Machine-learning estimates, not calculations

Compound, Space group, System, Theory, Remark, Result
wurtzite AlN, P63mc, Fe_Al-V_N complex, ML-estimated HSE06, shallow levels aren't counted, thermodynamic charge transition level (-1/-2) from the valence band 5.07 eV
wurtzite GaN, -, Ba on Ga's site next to Mn on Ga's site, estimated HSE06, shallow levels aren't counted, transition level above valence band (-1/-2) 2.49 eV
α-Al2O3, -, C on O's site next to a vacancy of Al, ML-HSE06, shallow levels aren't counted, +1/-1 thermodynamic level (from VBM) 3.09 eV
HfZrO4, Pc, "F occupying one O site next to In substituting for Zr, an ordered alloy", estimated HSE06, shallow levels aren't counted, 0/-2 ionization level above the VBM 5.17 eV
2H-MoS2, P63/mmc, "complex of a Te_S substitution and an extra, interstitial Be atom", surrogate HSE06, shallow levels aren't counted, transition level above valence band (+2/+1) 0.91 eV
monoclinic HfO2, -, Ta at a site normally held by Hf in the first coordination shell of the C interstitial, ML-estimated HSE06, shallow levels aren't counted, transition level above valence band (+1/-1) 3.22 eV
BN, F-43m, one La atom in place of a host B atom directly beside a single F atom replacing N, ML-predicted HSE06, shallow levels aren't counted, transition level above valence band (-1/-2) 5.28 eV
hexagonal La2O3, -, Fe on the La sublattice immediately neighbouring P on the O sublattice, ML-HSE06, shallow levels aren't counted, ε(+4/+3) − E_V 2.17 eV
HfSiO4, I41/amd, Mo_Si-Y_Hf complex, ML-HSE06, shallow levels aren't counted, transition level for +1/0 relative to the VBM 3.37 eV
"SiGe, ordered as zinc blende (the real alloy is random)", -, F_Si-P_Si complex, surrogate HSE06, shallow levels aren't counted, E(+2/+1) − E_VBM 0.43 eV
zinc-blende GaP, -, Mg on Ga's site next to interstitial Be, ML-HSE06, shallow levels aren't counted, energy of the +1/-1 transition above the valence band top 1.71 eV
rock-salt MgO, -, single H interstitial and As at a site normally held by O side by side, ML-estimated HSE06, shallow levels aren't counted, +6/+4 thermodynamic level (from VBM) 0.05 eV